formula & space group & case & theory & remark & result \\
\hline
Rb6Zn4Ag2Cl9F9 & P-3m1 & - & ML-DFT-r2SCAN & - & plasma frequency ω_p 0.97 eV \\
KHf3N4 & P63/mmc & - & ML-r2SCAN, from the Fermi surface & - & mean free-carrier plasma frequency ω_pl 3.47 eV \\
ScAl2Cu9Au3 & P4/mbm & - & ML-DFT-r2SCAN & - & plasma frequency ω_p 4.68 eV \\
Sr4Zr3SnO12 & P-1 & Sr vacancy, in the growth that favours it most & ML-r2SCAN with HSE06 band edges & further charges may be stable & formation energy with the Fermi level at midgap 0.30 eV \\
Gd3TlO & Pm-3m & (111)-oriented surface & ML-DFT-r2SCAN & - & work function 3.57 eV \\
Sb2PbS4 & C2/m & - & ML-r2SCAN+rVV10 & - & conduction-band effective mass 0.33 m_e \\
MnAu & C2/m & - & ML-DFT-r2SCAN & - & ρ(300 K) 15.5 μΩ-cm \\
junction between Si0.75Ge0.15625Sn0.09375 and Si0.1875Ge0.8125 grown on Zn0.875Cd0.125Se(001) & - & - & ML-HSE06 + SOC & this method failed a lab check & conduction band offset ΔE_c (positive if lower in Si0.75Ge0.15625Sn0.09375) 0.35 eV \\
MgCN2 (magnesium cyanamide) & R-3m & (01-12)-oriented surface & ML-r2SCAN+rVV10 & - & valence band maximum below the vacuum level 5.60 eV \\
alpha-calcium chromite & - & - & ML-r2SCAN+U and HSE06 & - & clamped-ion dielectric permittivity ε(∞) 3.97 \\
amorphous Y0.7Ga0.3O1.5 on GaN & - & - & ML-r2SCAN with hybrid band edges & a learned potential made the glass; this method failed a lab check & electron barrier height 1.18 eV \\
Cu3Se2/AlGaN2 (10-10) & - & - & ML-r2SCAN with HSE06 band edges & this method failed a lab check & Schottky barrier to the conduction band 2.19 eV \\
NaBaFeF6 & P63mc & - & ML-DFT-r2SCAN & - & hole mass 19.8 m_e \\
I-doped Ru at 500 K & - & - & ML-DFT-r2SCAN & - & ΔG_seg (bulk → GB) -1.46 eV \\
K2Ag2TiS4 & C222 & - & ML-DFT-r2SCAN & - & optical dielectric constant calculated with r2SCAN 4.78 \\
amorphous (TiO$_2$)$_{0.713}$(La$_2$O$_3$)$_{0.149}$(BaO)$_{0.08}$(ZrO$_2$)$_{0.057}$ & - & - & ML-r2SCAN+rVV10 & a learned potential made the glass & mass density (ρ) 4.85 g cm⁻³ \\
junction between β-Sc0.25La0.25Ga1.5O3 and β-Ga2O3 grown on β-Al0.25Ga1.75O3(001) & - & - & an ML model of a dielectric-dependent hybrid + SOC & this method failed a lab check & valence band offset ΔE_v (positive if lower in β-Ga2O3) 0.00 eV \\
Rb5IrO6 & C2/m & - & ML-DFT-r2SCAN & - & shear modulus 18.4 GPa \\
Mg3Al4CdGa4S16 & Pnma & (001) surface, from the bulk band edges & ML-DFT-HSE06 & - & valence band maximum below the vacuum level 7.28 eV \\
CaTiO3 (100) [Pnma] covered by Pd (100) [Fm-3m] & - & - & ML-r2SCAN+rVV10 with HSE06 band edges & this method failed a lab check & Schottky barrier to the conduction band 0.62 eV \\
zinc-blende scandium phosphide & - & (110)-oriented surface & ML-r2SCAN+rVV10 & - & valence band maximum below the vacuum level 5.25 eV \\
monolayer Sb2Te3 contacted by NiSi2 (111) & - & - & ML-r2SCAN+rVV10 & - & unrelaxed W_sep 0.59 J/m2 \\
Zn2Cd2TeSe3 & C2 & (12-1)-oriented surface & ML-r2SCAN+rVV10 & - & E_surf 0.48 J/m2 \\
Hf2SrN3 & P-1 & (10-1) surface & ML-DFT-r2SCAN & - & work function 1.75 eV \\
amorphous Mo48B38W14 & - & - & ML-DFT-r2SCAN & a learned potential made the glass & formation energy E_f -0.04 eV/atom \\
junction between SrZr0.5Hf0.5O3 and Ba0.5Ca0.5Sn0.75Ti0.25O3 grown on Sr0.5Ca0.5HfO3(001) & - & - & an ML model of a dielectric-dependent hybrid + SOC & this method failed a lab check & conduction band offset ΔE_c (positive if lower in SrZr0.5Hf0.5O3) -1.30 eV \\
V3B2/InAlAs2 (001) & - & - & ML-r2SCAN with HSE06 band edges & this method failed a lab check & Schottky barrier to the conduction band 0.57 eV \\
BiSc(LaO3)2 & P2_1/c & temp. 300 K & ML-DFT-r2SCAN & - & lattice thermal conductivity κ_pure of isotopically pure material 2.20 W/(m K) \\
monolayer HfSe2 contacted by NbS2 & - & - & ML-r2SCAN+rVV10 with HSE06 band edges & this method failed a lab check & Schottky barrier to the conduction band 1.19 eV \\
C12H14ClLuO2 & P2_1 & - & ML-r2SCAN+rVV10 & - & estimated energy gap 3.80 eV \\
monolayer SnO contacted by Au (111) & - & - & ML-r2SCAN+rVV10 with HSE06 band edges & this method failed a lab check & Schottky barrier to the conduction band 1.49 eV \\
SrSi6ON8 & Imm2 & C on N's site & ML-DD-RSH-CAM & further charges may be stable & trap level E_t − E_v (0/-) 2.46 eV \\